Estimated by a model fitted to DFT

## β-Si3N4, silicon substituting for nitrogen beside gallium replacing a silicon atom
estimated HSE06 results
equilibrium binding energy at the valence band's top: 4.04 eV

## monoclinic HfO2 (space group P21/c), Lu substituting for Hf next to substitutional Sn on the Hf sublattice
ML-estimated HSE06 results
binding energy of the complex formed via Lu_Hf(0) + Sn_Hf(0) → Lu_Hf–Sn_Hf(0): 0.15 eV

## wurtzite GaN, complex of Fe on the Ga site and an Y_Ga substitution
estimated HSE06 results
remark: shallow levels aren't counted
transition level above valence band (0/-1): 2.7 eV

## HfZrO4 (space group Pc), nearest-neighbour pair of the H interstitial and Li on the Hf sublattice, an ordered alloy
estimated HSE06 results
charge-conserving binding energy for Li_Hf(0) + H_i(+1) → Li_Hf–H_i(+1): 0.76 eV

## bixbyite In2O3 (space group Ia-3), extra Cr atom between lattice sites directly beside Al at a site normally held by In
estimated HSE06 results
binding energy (positive if they attract) (Al_In(0) + Cr_i(+1) → Al_In–Cr_i(+1)): 0.45 eV

## α-Al2O3, W substituting for Al paired with a vacant O site
ML-HSE06 results
binding energy for W_Al(-2) + v_O(-1) → W_Al–v_O(-3): 3.04 eV

## 2H-WSe2, empty W lattice site as a nearest neighbour of the F interstitial
surrogate HSE06 results
binding energy (positive if they attract) (between neutral defects): 0.96 eV

## β-Ga2O3, Zn_Ga-O_i complex
estimated HSE06 results
remark: shallow levels aren't counted
distance of the +2/+1 level below the conduction band: 3.72 eV

## 4H-SiC, N interstitial next to one Co atom in an interstitial position
ML-estimated HSE06 results
remark: shallow levels aren't counted
transition level below conduction band (+2/+1): 2.7 eV

## diamond cubic Si (space group Fd-3m), complex of selenium in place of one silicon atom and an extra, interstitial lithium atom
surrogate HSE06 results
remark: shallow levels aren't counted
ε(+2/+1) − E_V: 0.18 eV

## zinc-blende SiGe, Na_i defect with one P atom in place of a host Ge atom as its nearest neighbour, an ordered alloy
ML-estimated HSE06 results
remark: shallow levels aren't counted
ε(+2/0) − E_V: 0.77 eV

## hafnon, HfSiO4, vacant Si site as a nearest neighbour of a single Ge atom replacing Si
surrogate HSE06 results
remark: shallow levels aren't counted
+1/0 charge-state transition energy above the VBM: 0.66 eV